Learned estimates of DFT results (not first-principles results).

the junction between KTaO3 and CaZr0.75Ti0.25O3 on a (001) PrScO3 substrate was studied in an ML model of a dielectric-dependent hybrid + SOC (remark: this method failed a lab check), where its CBM of CaZr0.75Ti0.25O3 relative to KTaO3 equals 0.9 eV.